# Estimates from a network trained on simulations for real and hypothetical materials

The (11-23) surface of Mg2AlZn3 [R-3m] was studied in ML-r²SCAN, where its surface energy equals 0.93 J/m2.

Within ML-r²SCAN+rVV10, amorphous Hf60Si26Sc14 oxide (remark: a learned potential made the glass) is found to have a Young's modulus of 121 GPa.

the IrSi(011) (MnP type)–Pt3Sn(111) interface was studied in ML-r²SCAN+rVV10 (remark: this method failed a lab check), where its work of separation equals 3.11 J/m².

the Ru2LaC2(111) surface [Fddd, #70] was studied in an ML model of the study of adsorption in HSE06 (starting from r²SCAN's structures), where its adsorption energy of H by HSE06 equals -0.82 eV.

P on S's site in Ge8Se7S [P-1] (in the growth that favours it most) was studied in ML-r²SCAN+rVV10 with HSE06 band edges (remark: further charges may be stable), where its formation energy with Fermi level in mid gap equals 0.40 eV.

CaMn4Sn [F-43m] was studied in ML-r²SCAN, where its bulk modulus equals 52 GPa.

melt-quenched amorphous (Hf0.55Si0.45)O2 was studied in ML-r²SCAN (remark: a learned potential made the glass), where its static dielectric constant equals 10.2.

1L-ZrNCl/As(01-12) was studied in ML-r²SCAN+rVV10, where its unrelaxed work of separation equals 0.27 J/m².

the CaSnO3/NaSbO3 interface, (001) orientation, at the in-plane lattice constant of SrTiO3 was studied in an ML model of a dielectric-dependent hybrid + SOC (remark: this method failed a lab check), where its hole barrier from the first layer into the second equals 0.10 eV.

Within ML-HSE06, InAlScLiTe4 [C2, #5] is found to have a predicted band gap of 1.04 eV.

Au36Al19Be2Mn3Ti2 [I4/mmm, #139] was studied in ML-r²SCAN, where its predicted band gap equals 0.00 eV.

the InNi5(021) surface [Cmmm, #65] was studied in ML-r²SCAN, where its adsorption energy of F by r2SCAN equals -0.70 eV.

Within ML-HSE06, B6O3N4 [P63/m, #176] is found to have a formation energy of -1.74 eV/atom.

the BiNa3Cl6(001) surface [P21/c, #14] (from the bulk band edges) was studied in ML-r²SCAN+rVV10, where its ionization potential equals 6.96 eV.

the CoFrO2(010) surface [Cmcm, #63] was studied in ML-r²SCAN+U, where its ionization potential equals 2.81 eV.

Na6Sr3Ag2SnSe8 [C2/c] was studied in ML-r²SCAN, where its electron effective mass equals 0.54 m_e.

Within ML-r²SCAN+rVV10, melt-quenched amorphous Ta19.7Si8.9Ca2.2O69.2 (remark: a learned potential made the glass) is found to have a density of 5.83 g/cm³.

Within ML-r²SCAN+rVV10, the PtN3I2(001) surface [P-1, #2] is found to have a surface energy of 0.09 J/m2.

RhSi deposited on SiGe(001) was studied in ML-r²SCAN with HSE06 band edges (remark: this method failed a lab check), where its electron barrier equals 0.81 eV.

Within ML-r²SCAN with HSE06 band edges, TiCr2 on ZnS(110) (remark: this method failed a lab check) is found to have an electron barrier of 1.00 eV.

Within ML-r²SCAN, melt-quenched amorphous Si24Sr8.5Y4.4O63.1 (remark: a learned potential made the glass) is found to have a formation energy of -3.14 eV/atom.

Within ML-r²SCAN, Zn3Ag3BiB2Se9 [P-1] is found to have an electronic permittivity by r2SCAN of 8.3.

Within ML-r²SCAN, Mg2Al4B10Sb4Rh3 [R3, #146] is found to have a predicted band gap of 0.00 eV.

Within ML-HSE06 + SOC, CdTe/Zn0.5Hg0.5S on CdTe(001) (remark: this method failed a lab check) is found to have an electron barrier from the first layer into the second of -1.07 eV.